{"compound": "P6/mmm tantalum diboride (0001)/R-3m GST124(0001) junction", "method": "ML-r²SCAN+rVV10", "remark": "this method failed a lab check", "work of separation [J/m²]": 2.07}
{"compound": "Pn-3m SiC2N4(110)/Pm-3m ThRh3(110) junction", "method": "ML-r²SCAN+rVV10", "remark": "this method failed a lab check", "work of separation [J/m²]": 1.51}
{"compound": "C2/c LaNbO4(110) on I-42m V3S(110)", "method": "ML-r²SCAN+rVV10", "remark": "this method failed a lab check", "work of separation [J/m²]": 1.61}
{"compound": "I4/mmm diplatinum silicide (112)/P6_3mc indium nitride (11-20) junction, lattice match 2", "method": "ML-r²SCAN+rVV10", "remark": "this method failed a lab check", "work of separation [J/m²]": 2.18}